Machine-learning estimates, not calculations

With ML-predicted r²SCAN+rVV10, we obtain for the platinum(110)/V3B4(001) interface a work of separation of 5.28 J/m².
With ML-predicted r²SCAN+rVV10, we obtain for the CaTi2O4(001)/zinc antimonate (100) interface (remark: this method failed a lab check: work of separation) a work of separation of 3.16 J/m².